crystal  space group  functional  hole density of states mass [m_e]
Sm3Lu9Rh2O21  Pm, monoclinic  ML-r2SCAN+rVV10  6.5
C20H16F8I4O4  P-1  ML-r2SCAN+rVV10  7.2
CaBiAgF6  P3, trigonal  ML-r²SCAN  22.8
LaPrFeCoO6  Cm, monoclinic  ML-r2SCAN+U  1.60
Nb3SeI6Cl  P3m1, trigonal  ML-r2SCAN+rVV10  9.3
Fe9As2P6O32  Cm, monoclinic  ML-r2SCAN+U  8.0
Fe(TeO3)Br  P21/c, monoclinic  ML-r2SCAN+U  6.6
ZnAl3GeN5  C2221  ML-r²SCAN  3.01
Sn(ThO3)2  Pa-3, cubic  ML-r²SCAN  8.7
AlZn6Ga6P7S6  Cmc21  ML-r2SCAN+rVV10  1.27
Na5CoI8  Cmmm  ML-r2SCAN+U  3.36
B18H10F2N2O  P-1, triclinic  ML-r2SCAN+rVV10  9.8
CrPaF6  C2/m  ML-r2SCAN+U  12.5
Cs3ZrRh3Se10  C2/c, monoclinic  ML-r2SCAN+rVV10  3.9
Pb2SiS4  P21/c, monoclinic  ML-r2SCAN+rVV10  2.61
Rb4NpPd4Rh2S10  Fmmm, orthorhombic  ML-r²SCAN  4.0
Na2VOF4  Cmm2, orthorhombic  ML-r2SCAN+U  25.2
Fe11Mo5O24  P1  ML-r2SCAN+U  6.4
Zn(HF)(AsF6)2  P21/c, monoclinic  ML-r²SCAN  19.2
NiVOCl4  Fdd2, orthorhombic  ML-r2SCAN+U  10.3
P2H10GaN  P21/c, monoclinic  ML-r2SCAN+rVV10  4.3
KTcF8  P4/nmm  ML-r²SCAN  19.2
Ca2La2V2CoClO11  P21/m  ML-r2SCAN+U  10.1
NaH3S2O6  Imm2, orthorhombic  ML-r²SCAN  10.3
Rb3Te2P2O6F3  P21/m, monoclinic  ML-r2SCAN+rVV10  5.7
AlTaF6  Fm-3m, cubic  ML-r²SCAN  10.0
Li2Y2SnGeCl12  P-31c, trigonal  ML-r2SCAN+rVV10  1.80
Ba2BiTaO6  Fm-3m  ML-r²SCAN  0.75
Sr2VFe3Cl12  P21/m, monoclinic  ML-r2SCAN+U+rVV10  12.8
ZnCd(SeCN)4  I-4, tetragonal  ML-r²SCAN  11.9
Rb4CsBr5  I4/m, tetragonal  ML-r2SCAN+rVV10  8.1
CaMgAsI  R-3m, rhombohedral  ML-r2SCAN+rVV10  2.59